Every entry in this file is a machine-learned estimate of what the listed functional would return, not a calculated or measured result. Some random noise has been added.

With exchange and correlation described by ML-estimated r2SCAN+rVV10, the interfacial work of separation (both surfaces relaxed, impurity retained by the one that binds it more strongly) for Au(111)/O-ended delafossite-type PdCoO2(0001) with a sheet density of 1.0e15 C atoms per cm² between film and substrate (remark: this method has passed no lab check, and failed one on pairs that react) is about 1.37 J/m2.
For reference, the ML-estimated r2SCAN+rVV10 relaxed work of adhesion for a layer of CuAu(101) on a substrate of C49-type TiSi2(010) with S at 11.2 atoms per nm² sandwiched between them (remark: this method has passed no lab check, and failed one on pairs that react) is about 0.7 J/m2.
The predicted work of separation (relaxed, with the impurity staying on whichever surface gives the lower energy) for Sn(100) on zircon-type ZrSiO4(100) with S at an areal density of 3.8 nm^-2 between them (remark: this method failed a lab check: a work of adhesion's change between two substrates), using ML-estimated r2SCAN+rVV10, is 0.84 J/m2.
Density functional theory with ML-estimated r2SCAN+rVV10 puts the relaxed adhesion energy (work per area to split the interface, minimized over which surface keeps the impurity) for the Mo(110)/N-ended Ta2N(11-21) (ε-Fe2N structure) interface with a sheet density of 4.9e14 Cl atoms per cm² (remark: this method has passed no lab check, and failed one on pairs that react) at 0.4 J/m².
For Sb(0001) on B-ended aluminium diboride-type ScB2(11-21) with 5.7 atoms/nm² of Zr trapped beneath the film (remark: this method has passed no lab check, and failed one on pairs that react), the work of adhesion (energy per area to part the interface into relaxed surfaces, leaving the impurity where the energy is lower) expected from ML-estimated r2SCAN+rVV10 is 1.9 J/m2.
With the ML-estimated r2SCAN functional, the work of separation for a film of Sb(0001) on monazite-type LaPO4(010) with 1.2e15 atoms/cm² of S at the interface (remark: not checked against measurements) works out to 0.1 J/m².
The value we adopt for the ML-estimated r2SCAN+rVV10 relaxed separation work (lower of the values for leaving the impurity on the film or on the substrate) of a layer of Ag(001) on a substrate of RuB2(110) (ruthenium diboride structure) with C impurities at 6.1e14 cm⁻² sandwiched between them (remark: this method has passed no lab check, and failed one on pairs that react) is 1.7 J/m2.
Going by ML-estimated r2SCAN+rVV10, the work of separation for the Cu(111)/RuO2(100) (rutile structure) junction incorporating 2.7e14 Cl atoms per square centimetre (remark: this method has passed no lab check, and failed one on pairs that react) should be 1.1 J/m2.
Here the relaxed interfacial work of separation for Zn(0001) bonded to C-ended tungsten carbide-type WC(0001) with 1.4e15 atoms/cm² of N in between (remark: this method has passed no lab check, and failed one on pairs that react) is given by ML-estimated r2SCAN+rVV10 as about 1.9 J/m².
For a system consisting of an interface holding 0.50 ML of S between Ru(0001) and Si-ended La2SiO5(010) (X1 oxyorthosilicate structure) (remark: not checked against measurements), the ML-estimated r2SCAN relaxed work of adhesion is 0.2 J/m2.
The relaxed separation energy per unit area obtained with ML-estimated r2SCAN for the Ru(0001)-on-Si-ended X1 oxyorthosilicate-type La2SiO5(010) interface carrying 11.3 atoms/nm² of C (remark: not checked against measurements) is 0.57 J/m².
ML-estimated r2SCAN+rVV10 puts the relaxed film-substrate work of separation for Os(0001) deposited over 10.6 S atoms per square nanometre on δ-MoN-type MoN(0001) (remark: this method has passed no lab check, and failed one on pairs that react) at about 0.96 J/m2.
If ML-estimated r2SCAN+rVV10 is used for Ni(001) deposited over Cl at an areal density of 13.7 nm^-2 on HfO2(-111) (baddeleyite structure) (remark: this method failed a lab check: a work of adhesion's change between two substrates), the resulting work of separation (relaxed separated slabs minus the joined interface, per unit area, with the impurity on its preferred side) is about 1.0 J/m².
Method: ML-estimated r2SCAN+rVV10; property: impurity-modified work of separation; structure: the Na(110)-on-N-ended tungsten carbide-type TaN(0001) interface carrying 11.8 atoms/nm² of Al (remark: this method has passed no lab check, and failed one on pairs that react); value: 1.3 J/m².
The relaxed work of separation for the Au(001)/HfGeO4(001) (scheelite structure) stack with 8.5 H atoms per square nanometre between the layers (remark: not checked against measurements), according to ML-estimated r2SCAN, is 0.03 J/m2.
Estimated relaxed work of separation (impurity left on the energetically preferred surface) for the Cd(0001)-on-ZrO2(111) (baddeleyite structure) interface carrying 1.2e15 atoms/cm² of B (remark: not checked against measurements) (ML-estimated r2SCAN): 0.3 J/m2.
Property: relaxed work of adhesion; system: Re(0001) on La2SiO5(-101) (X1 oxyorthosilicate structure) with 12.4 atoms/nm² of B between them (remark: this method failed a lab check: a work of adhesion's change between two substrates); ML-estimated r2SCAN+rVV10 value: 0.94 J/m2.
